RhO₂ deposited on In₂AsP(001) | ML-r2SCAN with HSE06 band edges (remark: this method failed a lab check) | Schottky barrier to the conduction band 0.15 eV
Zr4YV5 in P4/mmm | ML-r2SCAN meta-GGA | B0 84 GPa